formula	functional	remark	Φ_Bn [eV]
Y₅Sn₃/AlN(0001̄) stack	ML-r²SCAN with HSE06 band edges	this method failed a lab check	2.5